1. largely disordered Al3Mg in contact with a-HfO2: ML-r2SCAN (remark: a learned potential made the glass) work of separation with slabs frozen at the interface geometry 2.2 J/m^2
2. HfRh in contact with a-Al2O3, with 7 interfacial O atoms per nm²: ML-r2SCAN (remark: a learned potential made the glass) work of separation with slabs frozen at the interface geometry 3.4 J/m^2
3. crystalline Hf3AlN4 in contact with a-Al2O3, with 7 interfacial O atoms per nm²: ML-r2SCAN (remark: a learned potential made the glass) work of separation with slabs frozen at the interface geometry 4.7 J/m^2
4. MoTa on amorphous ZrO2: ML-r2SCAN (remark: a learned potential made the glass) work of separation with slabs frozen at the interface geometry 3.3 J/m^2
5. GaLa in contact with a-HfSiO4: ML-r2SCAN (remark: a learned potential made the glass) work of separation with slabs frozen at the interface geometry 2.1 J/m^2
6. BiPb in contact with a-ZrO2: ML-r2SCAN (remark: a learned potential made the glass) work of separation with slabs frozen at the interface geometry 0.2 J/m^2
7. NiZr in contact with a-Al2O3, with 7 interfacial O atoms per nm²: ML-r2SCAN (remark: a learned potential made the glass) work of separation with slabs frozen at the interface geometry 2.9 J/m^2
8. Mo3Ru in contact with a-HfO2, with 4.5 interfacial O atoms per nm²: ML-r2SCAN (remark: a learned potential made the glass) work of separation with slabs frozen at the interface geometry 3.1 J/m^2
9. Ta3Ru in contact with a-ZrO2: ML-r2SCAN (remark: a learned potential made the glass) work of separation with slabs frozen at the interface geometry 3.6 J/m^2
10. Cu3Sn in contact with a-HfSiO4: ML-r2SCAN (remark: a learned potential made the glass) work of separation with slabs frozen at the interface geometry 0.3 J/m^2
11. Cd3W in contact with a-SiO2: ML-r2SCAN (remark: a learned potential made the glass) work of separation with slabs frozen at the interface geometry 0.2 J/m^2
12. CdMo in contact with a-SiO2: ML-r2SCAN (remark: a learned potential made the glass) work of separation with slabs frozen at the interface geometry 0.2 J/m^2
13. In3Ni in contact with a-SiO2: ML-r2SCAN (remark: a learned potential made the glass) work of separation with slabs frozen at the interface geometry 0.0 J/m^2
14. Hf3Bi in contact with a-ZrO2: ML-r2SCAN (remark: a learned potential made the glass) work of separation with slabs frozen at the interface geometry 2.6 J/m^2
15. Sc on amorphous ZrO2: ML-r2SCAN (remark: a learned potential made the glass) work of separation with slabs frozen at the interface geometry 5.2 J/m^2
16. Y3Mo on amorphous HfO2: ML-r2SCAN (remark: a learned potential made the glass) work of separation with slabs frozen at the interface geometry 3.6 J/m^2
17. crystalline MoTiC2 on amorphous ZrO2: ML-r2SCAN (remark: a learned potential made the glass) work of separation with slabs frozen at the interface geometry 1.5 J/m^2
18. Sb3Pt in contact with a-ZrO2, with 2 interfacial O atoms per nm²: ML-r2SCAN (remark: a learned potential made the glass) work of separation with slabs frozen at the interface geometry 1.3 J/m^2
19. W3Ni in contact with a-ZrO2, with 4.5 interfacial O atoms per nm²: ML-r2SCAN (remark: a learned potential made the glass) work of separation with slabs frozen at the interface geometry 3.2 J/m^2
20. crystalline TaC on amorphous HfSiO4: ML-r2SCAN (remark: a learned potential made the glass) work of separation with slabs frozen at the interface geometry 1.3 J/m^2
21. crystalline AuPt in contact with a-Al2O3: ML-r2SCAN (remark: a learned potential made the glass) work of separation with slabs frozen at the interface geometry 0.8 J/m^2
22. BePd in contact with a-ZrO2, with 2 interfacial O atoms per nm²: ML-r2SCAN (remark: a learned potential made the glass) work of separation with slabs frozen at the interface geometry 3.4 J/m^2
23. largely disordered Lu3Cu in contact with a-SiO2: ML-r2SCAN (remark: a learned potential made the glass) work of separation with slabs frozen at the interface geometry 3.9 J/m^2
24. MoBa on amorphous HfO2: ML-r2SCAN (remark: a learned potential made the glass) work of separation with slabs frozen at the interface geometry 2.3 J/m^2